Estimated by a model fitted to DFT

Task: estimate the ML-estimated r²SCAN+rVV10 result for GaSb(100) [F-43m] on ZnGa2O4(100) [Fd-3m].
Answer: work of separation 1.66 J/m²

Task: estimate the ML-estimated r²SCAN+rVV10 result for Zr(0001) [P63/mmc] on ZnO(0001)A [P63mc] (remark: this method failed a lab check: work of separation).
Answer: work of separation 4.97 J/m²

Task: estimate the ML-estimated r²SCAN+rVV10 result for PdHg(110) [P4/mmm] on Ag3Sn(001) [Pmmn].
Answer: work of separation 1.72 J/m²

Task: estimate the ML-estimated r²SCAN+rVV10 result for P-6m2 ZrTe(11-20) on Cmc21 WP2(021).
Answer: work of separation 1.99 J/m²

Task: estimate the ML-estimated r²SCAN+rVV10 result for Fm-3m TaC(100) on Pnma Ru4Si3(001).
Answer: work of separation 3.06 J/m²

Q: What does ML-estimated r²SCAN+rVV10 give for YbSi2(10-11) [P6/mmm] on Sb2Te3(0001) [R-3m] (remark: this method failed a lab check: work of separation)?
A: The work of separation is 0.61 J/m².

Task: estimate the ML-estimated r²SCAN+rVV10 result for ScGe2(010) [Cmcm] on YB12(111) [Fm-3m].
Answer: work of separation 3.56 J/m²

Task: estimate the ML-estimated r²SCAN+rVV10 result for P4/mmm FePt(001) on Fm-3m PrH2(111).
Answer: work of separation 3.25 J/m²

Task: estimate the ML-estimated r²SCAN+rVV10 result for WS2(0001) [P63/mmc] on RuTe2(111) [Pa-3].
Answer: work of separation 0.27 J/m²

Q: What does ML-estimated r²SCAN+rVV10 give for Pd3Sn(111) [Pm-3m] on SiTe2(0001) [P-3m1]?
A: The work of separation is 1.31 J/m².

Q: What does ML-estimated r²SCAN+rVV10 give for NdPt2(110) [Fd-3m] on CoSi(110) [P213]?
A: The work of separation is 3.16 J/m².

Task: estimate the ML-estimated r²SCAN+rVV10 result for I4/mcm Mo2B(101) on Cmm2 V2MoO8(010) (remark: this method failed a lab check: work of separation).
Answer: work of separation 3.33 J/m²

Q: What does ML-estimated r²SCAN+rVV10 give for YbSi2(11-21) [P6/mmm] on MoS2(0001) [P63/mmc] (remark: this method failed a lab check: work of separation)?
A: The work of separation is 0.92 J/m².

Q: What does ML-estimated r²SCAN+rVV10 give for Zr5Ge3(10-10) [P63/mcm] on ZrTe3(10-1) [P21/m]?
A: The work of separation is 2.54 J/m².

Task: estimate the ML-estimated r²SCAN+rVV10 result for Zr5Si3(10-10) [P63/mcm] on Nb3Se4(10-10) [P63/m].
Answer: work of separation 2.23 J/m²

Q: What does ML-estimated r²SCAN+rVV10 give for P21/m HfTe3(001) on P63/mmc GaSe(0001) (remark: this method failed a lab check: work of separation)?
A: The work of separation is 0.25 J/m².